Surrogate-model predictions

[estimated r²SCAN+rVV10] tetragonal SrGa₄(103)/hexagonal Ti₃Al(101̄0) interface: separation work = 2.6 J m⁻²
[estimated r²SCAN+rVV10] orthorhombic BeO₂H₂(001)/orthorhombic CaBr₂(110) interface: separation work = 0.5 J m⁻²
[estimated r²SCAN+rVV10] cubic Li(100)/cubic BaS(100) interface (remark: this method failed a lab check: work of separation): separation work = 0.5 J m⁻²
[estimated r²SCAN+rVV10] P63/mmc Pr(0001) on P3121 GeO2(10-10) (remark: this method failed a lab check: work of separation): separation work = 3.6 J m⁻²
[estimated r²SCAN+rVV10] P63/mmc Re(0001) on Fd-3m Ge(111) (remark: this method failed a lab check: work of separation): separation work = 2.9 J m⁻²
[estimated r²SCAN+rVV10] orthorhombic CoB(210)/tetragonal ZrAl₃(001) interface: separation work = 3.9 J m⁻²
[estimated r²SCAN+rVV10] cubic Pd(110)/tetragonal ZrO₂(001) interface (remark: this method failed a lab check: work of separation): separation work = 1.3 J m⁻²
[estimated r²SCAN+rVV10] Fm-3m Co2MnGe(100) on F-43m CdSe(100) (remark: this method failed a lab check: work of separation): separation work = 2.1 J m⁻²